{"compound": "In0.5625Al0.25Ga0.1875As/Zn0.25Mg0.75Se on InAs0.0625P0.9375(001)", "method": "ML-HSE06 + SOC", "predicted Eg(In0.5625Al0.25Ga0.1875As) [eV]": 0.98}
{"compound": "Ga0.5625In0.4375P/GaP heterostructure grown on AlAs(001)", "method": "ML-HSE06 + SOC", "predicted Eg(In0.4375Ga0.5625P) [eV]": 1.93}